As2Mg2Sr [#164] | ML-r2SCAN | shear modulus 40.4 GPa
amorphous Mo87Lu13 oxynitride with 26% N | ML-r2SCAN+rVV10 (remark: a learned potential made the glass) | energy of formation ΔE_f -2.09 eV/atom